Rough figures, taken from calculations and perturbed at random

alpha-quartz SiO₂, Al(Si)–C(Si) / approximate HSE06 / binding energy (Al(Si)⁰ + C(Si)⁰ ⇌ (Al(Si)–C(Si))⁰, energy released on pairing) 1 eV